Surrogate-model predictions

[surrogate HSE06] alpha-Al2O3 (R-3c), one Be atom in an interstitial position adjacent to the Cu_i defect: neutral-state association energy = 1.16 eV
[estimated HSE06] monoclinic ZrO2, nearest-neighbour configuration of the Zr monovacancy and the Mg-on-Zr substitution: stabilization energy of the pair in Mg_Zr(-2) + v_Zr(-2) → Mg_Zr–v_Zr(-4) = 0.16 eV
[estimated HSE06] 4H-SiC, Si on C's site next to interstitial Ni: binding energy (attraction positive) for Si_C(0) + Ni_i(-1) → Si_C–Ni_i(-1) = 0.48 eV
[estimated HSE06] bixbyite In2O3 (Ia-3), Al on In's site next to Na on In's site: binding energy (positive if they attract) (Al_In(+1) + Na_In(0) → Al_In–Na_In(+1)) = 0.78 eV
[surrogate HSE06] alpha-quartz SiO2 (P3221), complex of a Mg_Si substitution and substitutional yttrium on the silicon sublattice: binding energy (positive if they attract) (Mg_Si(-1) + Y_Si(-1) → Mg_Si–Y_Si(-2)) = 0.15 eV
[estimated HSE06] monoclinic HfO2, Sc substituting for Hf paired with a N atom at an interstitial site: binding energy, neutral complex from neutral partners = 2.57 eV
[ML-HSE06] tetragonal SrTiO3, nearest-neighbor pair of a Na_i interstitial and Y on the Sr site: charge-conserving binding energy for Y_Sr(+1) + Na_i(+1) → Y_Sr–Na_i(+2) = -0.1 eV
[surrogate HSE06] wurtzite GaN (P63mc), nearest-neighbour pair of a single Te atom replacing N and one F atom in place of a host N atom: Fermi-level-dependent binding energy at the valence band's top = -0.74 eV